Machine-learning estimates, not calculations

R-3m PtTe(0001) on P63/m LaBr3(10-10) / ML-r²SCAN+rVV10 (remark: this method failed a lab check: work of separation) / work per unit area to separate the interface into two free surfaces 0.23 J m⁻²